## P63/mmc TaS2(0001) on R-3c Al2O3(01-12)
ML-r²SCAN+rVV10 results
remark: this method failed a lab check
W_sep: 0.47 J/m^2

## orthorhombic CoAsS(120)/cubic Na₂Se(111) interface
ML-r²SCAN+rVV10 results
remark: this method failed a lab check
W_sep: 0.42 J/m^2

## hexagonal SrPd₅(101̄0)/AgGaO₂(101) (I4̄2d) interface
ML-r²SCAN+rVV10 results
remark: this method failed a lab check
W_sep: 2.39 J/m^2

## tetragonal BiOI(001)/monoclinic ZrO₂(111) interface
ML-r²SCAN+rVV10 results
remark: this method failed a lab check
W_sep: 0.32 J/m^2

## L12 HfIr₃(100)/tetragonal Co₂B(101) interface
ML-r²SCAN+rVV10 results
remark: this method failed a lab check
W_sep: 5.15 J/m^2

## orthorhombic CaTiO₃(001)/tetragonal HgCdTe₂(001) [zincblende (100)] interface
ML-r²SCAN+rVV10 results
remark: this method failed a lab check
W_sep: 0.34 J/m^2

## P4/mmm BaNb4O6(001) on Pnma CaSnO3(001)
ML-r²SCAN+rVV10 results
remark: this method failed a lab check
W_sep: 1.87 J/m^2

## Fm-3m K2PtCl6(111) on F-43m SiC(110)
ML-r²SCAN+rVV10 results
remark: this method failed a lab check
W_sep: 0.70 J/m^2

## perovskite Ti₃AlN(110)/rhombohedral BaTiO₃(112̄0) interface
ML-r²SCAN+rVV10 results
remark: this method failed a lab check
W_sep: 2.78 J/m^2

## monoclinic Ta₂Se₃(101̄)/trigonal GaAsO₄(011̄2) interface
ML-r²SCAN+rVV10 results
remark: this method failed a lab check
W_sep: 0.51 J/m^2

## Th3P4-type Th₃Sb₄(110)/monoclinic Al₂O₃(100) interface
ML-r²SCAN+rVV10 results
remark: this method failed a lab check
W_sep: 0.45 J/m^2

## I4/mmm VNi3(001) on P42/mnm ZnF2(101)
ML-r²SCAN+rVV10 results
remark: this method failed a lab check
W_sep: 1.82 J/m^2

## Fm-3m RbH(100) on I4/mmm Sr4As2O(001)
ML-r²SCAN+rVV10 results
remark: this method failed a lab check
W_sep: 0.48 J/m^2

## rhombohedral CaMgC₂O₆(101̄4)/cubic Mg₂Ge(111) interface
ML-r²SCAN+rVV10 results
remark: this method failed a lab check
W_sep: 0.61 J/m^2

## P63/m Si3N4(11-20) on P63mc CuI(10-10)
ML-r²SCAN+rVV10 results
remark: this method failed a lab check
W_sep: 0.98 J/m^2

## Cmcm Pd3Te2(110) on I-42d ZnGeAs2(110)
ML-r²SCAN+rVV10 results
remark: this method failed a lab check
W_sep: 1.30 J/m^2

## bcc Mo(100)/β′-NbRu(110) interface
ML-r²SCAN+rVV10 results
remark: this method failed a lab check
W_sep: 5.25 J/m^2

## cubic Ar(110)/tetragonal ZnF₂(101) interface
ML-r²SCAN+rVV10 results
remark: this method failed a lab check
W_sep: 0.13 J/m^2

## tetragonal Ga₂Te₅(100)/α-CdP₂(100) interface
ML-r²SCAN+rVV10 results
remark: this method failed a lab check
W_sep: 0.37 J/m^2

## cubic NiAl(110)/rhombohedral YOF(0001) interface
ML-r²SCAN+rVV10 results
remark: this method failed a lab check
W_sep: 0.43 J/m^2

## P63/mmc Zr2InN(0001) on I-43d Y2C3(110)
ML-r²SCAN+rVV10 results
remark: this method failed a lab check
W_sep: 2.96 J/m^2

## monoclinic ZnSiO₃(010)/tetragonal Ba₂ZrO₄(110) interface
ML-r²SCAN+rVV10 results
remark: this method failed a lab check
W_sep: 1.39 J/m^2

## Fm-3m PbS(100) on Fm-3m Co2FeAl(110)
ML-r²SCAN+rVV10 results
remark: this method failed a lab check
W_sep: 1.68 J/m^2

## Fm-3m Al(100) on P63/mmc PtSn(10-10), fit 2
ML-r²SCAN+rVV10 results
remark: this method failed a lab check
W_sep: 1.86 J/m^2